Formula & Space group & System & Functional & Remark & Result \\
\hline
crystalline BeTiN2–a-ZrO2 interface, with 2 O/nm² at the interface & - & - & ML-r2SCAN & a learned potential made the glass & work of separation W_sep without relaxation 4.1 J m⁻² \\
Ca3La & Pm-3m & - & ML-PBEsol & - & B_0 19 GPa \\
W2Si2AsP5 & P3m1 & - & ML-r2SCAN & - & B_0 48 GPa \\
Ga2Pd3Y & P6/mmm & (10-11)-oriented surface & ML-r2SCAN & - & work function φ 4.3 eV \\
ScMn2O6 & Cm & - & ML-r²SCAN+U and HSE06 & - & static ε_r 20 \\
amorphous Si79Ir11Ge10 oxynitride with 54% N & - & - & ML-r²SCAN with HSE06's shift & a learned potential made the glass; this method failed a lab check & estimated optical band gap (Tauc) 4.1 eV \\
CsRbTe & P-62m & Cs on Te's site & ML-DD-RSH-CAM & further charges may be stable & ε(0/1−) − E_v 3.4 eV \\
Pt(K) alloy at 450 K & - & - & ML-r2SCAN & - & GB segregation free energy -1.3 eV \\
Sb3O4 & C2/m & (201)-oriented surface & ML-r²SCAN+D4 & - & surface formation energy 0.1 J m⁻² \\
Fe2Sc2Si2C & C2/m & (31-1)-oriented surface & ML-RPBE & - & DFT-RPBE CH3 adsorption energy 0.3 eV \\
ScY3Se6 & R-3 & (0001)-oriented surface & ML-r²SCAN+rVV10 & - & E_vac − E_VBM 6.0 eV \\
ordered MgTe0.5Se2.5 & P1 & - & ML-r²SCAN+rVV10 & without LO-TO splitting & highest-frequency Γ mode without LO–TO splitting 291 cm-1 \\